Note: every value here is a machine-learned estimate of the named method's result; none was calculated or measured. Some random noise has been added.

For a layer of Pb(001) on a substrate of Fe2P-type Pd2Si(10-11) with 1.2e15 atoms/cm² of N sandwiched between them (remark: not checked against measurements), we find the ML-estimated r2SCAN relaxed work of separation (cost per unit area of detaching the film, with the impurity on the more favourable face) to be 0.23 J/m2.
If ML-estimated r2SCAN is used for Al(111) on Si3N4(10-10) (β-silicon nitride structure) with 1.0e15 atoms/cm² of S where the two meet (remark: not checked against measurements), the resulting interfacial work of separation is about 1.80 J/m2.
Density functional theory with ML-estimated r2SCAN+rVV10 puts the work of separation (relaxed, with the impurity staying on whichever surface gives the lower energy) for TiN(001) on Si2N2O(110) (sinoite structure) with C at a dose of 1.0e15 cm^-2 between them (remark: this method failed its lab check) at 0.4 J/m2.
The entry for the interface between Ni(001) and Ta-ended TaN(0001) (ε-TaN structure) containing 1.1e15 atoms/cm² of Ti (remark: this method has passed no lab check, and failed one on pairs that react) records the ML-estimated r2SCAN+rVV10 film-substrate work of separation (including relaxation, with the impurity remaining on the surface where it is more stable) as about 4.5 J/m².
Applied to the Ag(111)/N-ended Ta2N(11-21) (ε-Fe2N structure) boundary decorated with H at a coverage of 0.60 ML (remark: this method has passed no lab check, and failed one on pairs that react), ML-estimated r2SCAN+rVV10 gives the relaxed work of adhesion as about 1.10 J/m².
For the interface between Ag(111) and Nb2O5(111) (B-type pentoxide structure) containing 3.0 atoms of O per square nanometre (remark: not checked against measurements), the relaxed adhesion energy (work per area to split the interface, minimized over which surface keeps the impurity) expected from ML-estimated r2SCAN is 0.79 J/m².
For a film of CuAu(101) on monoclinic tungsten trioxide-type WO3(001) with B at an areal density of 3.7 nm^-2 at the interface (remark: this method failed a lab check: a work of adhesion's change between two substrates), the film-substrate work of separation (including relaxation, with the impurity remaining on the surface where it is more stable) at the ML-estimated r2SCAN+rVV10 level of theory is 1.0 J/m2.
ML-estimated r2SCAN relaxed film-substrate work of separation for the Os(0001)-on-MnP-type NiGe(111) interface carrying O at 0.15 monolayer coverage (remark: not checked against measurements): 2.2 J/m2.
ML-estimated r2SCAN | the Zn(0001)/anti-CdI2-type Ta2C(01-12) interface after the addition of 0.53 ML of Mg (remark: not checked against measurements) | relaxed work of separation (cost per unit area of detaching the film, with the impurity on the more favourable face) | 1.7 J/m2
Density functional theory with ML-estimated r2SCAN puts the work of separation for TiSi2(111) (C54 structure) coated with Ce(111), with C at 13.4 atoms per nm² at the boundary (remark: not checked against measurements) at 1.4 J/m2.
If ML-estimated r2SCAN+rVV10 is used for Ni(111)/ZrO2(001) (baddeleyite structure) with 11.2 atoms/nm² of B between film and substrate (remark: this method failed a lab check: a work of adhesion's change between two substrates), the resulting relaxed work of adhesion is about 2.10 J/m2.
With the ML-estimated r2SCAN functional, the relaxed separation work (lower of the values for leaving the impurity on the film or on the substrate) for Pt(111) on LaInO3(001) (orthorhombic perovskite structure) with S at a coverage of 3/4 ML trapped beneath the film (remark: not checked against measurements) works out to 0.5 J/m².
